Estimates for ideal, clean interfaces

At the ML-predicted r²SCAN+rVV10 level, Pm-3m AuZn(110) on C2/m Ta2Te3(20-1) shows a separation work of 0.69 J m-2.